These calculated values have been blurred a little, so none is exact

| Crystal | Space group | Case | Functional | Remark | Result |
|---|---|---|---|---|---|
| alpha-Al2O3 | R-3c | single N atom replacing O adjacent to substitutional Zn on the Al site | approximate HSE06 | - | position of the 0/-1 level above the VBM 1.92 eV |
| β-Ga2O3 | - | Fe on Ga's site next to Mg on Ga's site | approximate HSE06 | - | ε(0/-1) referenced to the valence band edge 1.06 eV |
| bulk 2H-WSe2 | - | N_Se-V_W pair | approximate HSE06 | N_Se–v_W(0) is lower with its parts further apart | ε(0/-1) above the valence band maximum 0.67 eV |
| HfZrO4 | Pc | Ta_Hf-O_i complex, an ordered alloy | approximate HSE06 | the host may rearrange around Ta_Hf–O_i(-3); the host may rearrange around Ta_Hf–O_i(-4); some electrons of Ta_Hf–O_i(-4) may be the host's own | transition level above valence band (-3/-4) 5.6 eV |
| BN | F-43m | complex of Be at a B site and a V_B vacancy | approximate HSE06 | Be_B–v_B can rearrange into a lower defect | energy of the 0/-1 transition above the valence band top 1.12 eV |
| rutile TiO2 | - | nearest-neighbor pair of a vacancy on the oxygen site and niobium at a titanium site | approximate HSE06 | sensitive to the host's soft mode; Nb_Ti–v_O(+3) may not be converged | +3/0 level relative to the VBM 3.44 eV |
| wurtzite GaN | P63mc | Mn on Ga's site next to interstitial F | approximate HSE06 | Mn_Ga–F_i can rearrange into a lower defect | ε(-1/-2) − E_V 3.43 eV |
| wurtzite ZnO | - | nearest-neighbour pair of a vacant O site and In on the Zn sublattice | approximate HSE06 | - | +3/+1 charge-state transition energy above the VBM 0.18 eV |
| monoclinic ZrO2 | P21/c | one Sr atom in place of a host Zr atom and Ca substituting for Zr side by side | approximate HSE06 | the host may rearrange around Ca_Zr–Sr_Zr(0); the host may rearrange around Ca_Zr–Sr_Zr(-2) | transition level above valence band (0/-2) 1.23 eV |
| monoclinic HfO2 | P21/c | nearest-neighbour configuration of one N atom in an interstitial position and an extra H atom between lattice sites | approximate HSE06 | H_i–N_i can rearrange into a lower defect | thermodynamic charge transition level (+3/+2) from the valence band 1.72 eV |
| diamond | - | substitutional Sn on the C site in the first coordination shell of the B_C substitutional defect | approximate HSE06 | - | +1/0 thermodynamic level (from VBM) 1.4 eV |
| 3C-GaP | - | Ga vacancy | approximate HSE06 | v_Ga can rearrange into a lower defect | ε(0/-1) − E_V 0.94 eV |